At the ML-HSE06 with spin-orbit coupling where it matters, averaged at 300 K level, Mg3InSb2P (P3m1) shows a ⟨mh*⟩ (HSE06) of 0.33 mₑ.

According to ML-r2SCAN+rVV10, La(111) bonded to zircon-type HfSiO4(100) (remark: this method failed a lab check) has a work of separation of 1.33 J m⁻².